Predictions of a model fitted to DFT for real and hypothetical materials (not first-principles results):

When a fcc silver(111)/trigonal Ti3O(0001) stack is calculated with ML-r²SCAN+rVV10 (remark: this method failed a lab check), the separation work is 3.22 J m-2.